These calculated values have been blurred a little, so none is exact

With approximate HSE06, we obtain for the P_Si substitutional defect directly beside one Ge atom in place of a host Si atom in beta-Si3N4 (P63/m) (remark: Ge_Si–P_Si(-3) has rearranged away from the named sites; some electrons of Ge_Si–P_Si(-3) may be the host's own) an energy of the -1/-3 transition below the conduction band bottom of 0.87 eV. Calculations on the first-neighbour pair formed by Si at a site normally held by Hf and substitutional W on the Hf site in monoclinic HfO2 with approximate HSE06 yield a transition level below conduction band (-1/-2) of 1.15 eV. With approximate HSE06, we obtain for substitutional titanium on the hafnium sublattice in HfZrO4 (Pc) (an ordered alloy) a E_C − ε(+1/0) of 5.72 eV. With approximate HSE06, we obtain for a vacant tungsten site in bulk 2H-WS2 an energy of the -1/-2 transition below the conduction band bottom of 0.56 eV. With approximate HSE06, we obtain for a nearest-neighbor pair of Si substituting for Y and Hf on the Y site in cubic Y2O3 (Ia-3) a +3/+2 thermodynamic level below the CBM of 5.48 eV.